Estimated by a model fitted to DFT

compound  functional  remark  work of separation [J/m²]
Rh (111)/Ru-terminated caesium chloride-type RuSi (111)  estimated r2SCAN+rVV10  this method has passed no lab check, and failed one on pairs that react  4.02
I4/mmm Mn2Au(001) on Im-3m Na(100)  estimated r2SCAN+rVV10  -  1.31
film of YPd3 (111) on cubic TaN (100)  estimated r2SCAN+rVV10  -  2.34
P213 RhSi(110) on Pm-3m NbIr3(110)  estimated r2SCAN+rVV10  -  4.71
film of NbSb2 (20-1) on TiO2 (100) (P42/mnm)  estimated r2SCAN+rVV10  this method failed a lab check: work of separation  0.49
Ba (110)/SiO2 (101) (α-cristobalite type)  estimated r2SCAN+rVV10  this method failed a lab check: a work of adhesion's change between two substrates  0.35
film of TiC (100) on LaH2 (110)  estimated r2SCAN+rVV10  -  1.44
film of Ni3P (100) on HgPo (100)  estimated r2SCAN+rVV10  -  1.95
film of Hf3AlN (001) on Rh (110)  estimated r2SCAN+rVV10  -  5.16
film of ScB2 (10-11) on NbIr (101)  estimated r2SCAN+rVV10  -  4
film of 6H SiC (10-10) on NiCl2 (0001)  estimated r2SCAN+rVV10  -  0.34
film of CuSe2 (010) on Nb3Te4 (10-10)  estimated r2SCAN+rVV10  -  1.18
film of Lu (0001) on Fe3O4 (111)  estimated r2SCAN+rVV10  -  3.57
Pm-3m VIr3(100) on Fm-3m ThN(111)  estimated r2SCAN+rVV10  -  4.8
film of Na (111) on Cr3C (010)  estimated r2SCAN+rVV10  -  1.5
Pm-3m Fe4N(100) on P63/mcm Ti5Si3(10-10)  estimated r2SCAN+rVV10  -  4.42
film of Al (100) on hexagonal YSi2 (11-20)  estimated r2SCAN+rVV10  -  1.53
film of orthorhombic CaSnO3 (001) on Cu3TaSe4 (110)  estimated r2SCAN+rVV10  -  0.96
film of SrAg5 (10-10) on LaZn (110)  estimated r2SCAN+rVV10  -  1.85
film of Ti3Al (0001) on Ir (111)  estimated r2SCAN+rVV10  -  6.06
film of YPt3 (100) on TaS2 (0001)  estimated r2SCAN+rVV10  -  1.86
film of K2Se (111) on AgGaSe2 (101)  estimated r2SCAN+rVV10  -  0.31
P63/mmc Ta4AlC3(0001) on Fm-3m ZrB12(100)  estimated r2SCAN+rVV10  -  4.74
Ag (001)/aluminium diboride-type YB2 (10−11)  estimated r2SCAN+rVV10  this method has passed no lab check, and failed one on pairs that react  2.03